Estimates, from a fitted model

% Ba2BIrO6: ML-estimated band gap = 1.03 electron-volts
% Sn0.96Ge0.04S: ML-estimated band gap = 1.14 electron-volts
% BaLaCoO4: ML-estimated band gap = 0.81 electron-volts
% Sn0.891Cu1.72Ge0.099Zn1.16Se4: ML-estimated band gap = 0.87 electron-volts
% NaScTe1.84Se0.16: ML-estimated band gap = 0.49 electron-volts
% SnV0.95Rh0.05O5P: ML-estimated band gap = 1.21 electron-volts
% CsTi0.63W1.37O6: ML-estimated band gap = 3.37 electron-volts
% Ti1.8Sb2H16.2C6BrN: ML-estimated band gap = 1.94 electron-volts
% ZnSe2Br6: ML-estimated band gap = 1.81 electron-volts
% CsErTe2: ML-estimated band gap = 2.58 electron-volts
% In0.79Ga0.21As: ML-estimated band gap = 0.47 electron-volts
% Mo0.99Ni0.01Se2: ML-estimated band gap = 1.48 electron-volts
% SrScCuTe0.3S2.7: ML-estimated band gap = 1.89 electron-volts
% MnBr0.02Cl1.98: ML-estimated band gap = 6.33 electron-volts
% BiAsCu2O6: ML-estimated band gap = 2.41 electron-volts
% Rb2.94K0.06Bi2Br9: ML-estimated band gap = 2.54 electron-volts